Learned estimates of DFT results for real and hypothetical materials:

crystal & method & remark & estimated Tauc optical gap [eV] \\
\hline
amorphous 52MgO–42SiO$_2$–6SrO (mol%) & ML-r2SCAN with HSE06's shift & a learned potential made the glass; this method failed a lab check & 5.69 \\
amorphous 42P$_2$O$_5$–37Al$_2$O$_3$–21B$_2$O$_3$ (mol%) & ML-r2SCAN with HSE06's shift & a learned potential made the glass; this method failed a lab check & 7.34 \\
amorphous 92TiO$_2$–8ZrO$_2$ (mol%) & ML-r2SCAN with HSE06's shift & a learned potential made the glass; this method failed a lab check & 4.01 \\
amorphous Ti$_{0.78}$Si$_{0.22}$O$_{0.8}$N$_{0.8}$ & ML-r2SCAN with HSE06's shift & a learned potential made the glass; this method failed a lab check & 3.05 \\
amorphous Hf$_{0.34}$Sr$_{0.27}$Sc$_{0.22}$Zr$_{0.17}$O$_{1.138}$N$_{0.321}$ & ML-r2SCAN with HSE06's shift & a learned potential made the glass; this method failed a lab check & 3.76 \\
amorphous Se40Sb28Ga19Ge13 oxide & ML-r2SCAN with HSE06's shift & a learned potential made the glass; this method failed a lab check & 3.88 \\
amorphous 66.7TiO$_2$–33.3Nb$_2$O$_5$ (mol%) & ML-r2SCAN with HSE06's shift & a learned potential made the glass; this method failed a lab check & 4.07 \\
amorphous Al$_{0.93}$Hf$_{0.07}$O$_{0.231}$N$_{0.869}$ & ML-r2SCAN with HSE06's shift & a learned potential made the glass; this method failed a lab check & 3.87 \\
amorphous Sb$_{38}$Nb$_{46}$S$_{16}$ & ML-r2SCAN with HSE06's shift & a learned potential made the glass; this method failed a lab check & 1.85 \\
amorphous Mg$_{17}$Ag$_{10}$Te$_{73}$ & ML-r2SCAN with HSE06's shift & a learned potential made the glass; this method failed a lab check & 0.71 \\
amorphous 53ZnO–47SiO$_2$ (mol%) & ML-r2SCAN with HSE06's shift & a learned potential made the glass; this method failed a lab check & 3.99 \\
amorphous 65SiO$_2$–27MgO–8GeO$_2$ (mol%) & ML-r2SCAN with HSE06's shift & a learned potential made the glass; this method failed a lab check & 5.64 \\
amorphous Ir74Ba20Ti6 oxide & ML-r2SCAN with HSE06's shift & a learned potential made the glass; this method failed a lab check & 3.57 \\
amorphous 91.9PbO–8.1Ga$_2$O$_3$ (mol%) & ML-r2SCAN with HSE06's shift & a learned potential made the glass; this method failed a lab check & 2.67 \\
amorphous Ge$_{46}$Se$_{23}$Te$_{14}$S$_{17}$ & ML-r2SCAN with HSE06's shift & a learned potential made the glass; this method failed a lab check & 0.79 \\
amorphous Ti59Zr41 oxide & ML-r2SCAN with HSE06's shift & a learned potential made the glass; this method failed a lab check & 4.16 \\